Estimated by a model fitted to DFT

We ran ML-predicted r2SCAN+rVV10 on SrHg(100) (Pm-3m) grown on Er(10-10) (P63/mmc) and found that its work of separation is 1.96 J/m².